Surrogate-model predictions

4H-silicon carbide, cadmium-sulfur pair (Cd_Si–S_C) by ML-predicted DFT-HSE06 → pairing energy (energy cost of separating the pair) for Cd_Si⁻² + S_C⁺² -> (Cd_Si–S_C)⁰ 2.55 eV
alpha-Al2O3 [R-3c], vacancy of O next to interstitial Mn by estimated DFT-HSE06 (remark: shallow levels aren't counted) → ε(-1/-2) − E_v 7.71 eV
ferroelectric orthorhombic hafnium oxide, manganese-carbon pair (Mn_Hf–Cᵢ) by ML-predicted DFT-HSE06 (remark: shallow levels aren't counted) → ε(-1/-2) − E_v 3.79 eV